Machine-learning estimates, not calculations

4H-SiC, Au_C-N_C complex | ML-HSE06 | binding energy of the +1 complex 0.49 eV